Neural-network predictions (not simulated directly):

monolayer PdS2 on NiSi2(110)
functional: ML-r²SCAN+rVV10 with HSE06 band edges
remark: this method failed a lab check
Schottky barrier Φn: 0.68 eV

MoPbO4 (space group I41md, tetragonal)
functional: ML-r²SCAN+U
remark: without LO-TO splitting
highest phonon wavenumber at q = 0 (without LO–TO splitting): 850 cm⁻¹